ML estimates for possibly hypothetical materials

ML-DFT (r2SCAN) gives TiSi on a CdS (10-10) substrate an interface energy of 0.2 J/m².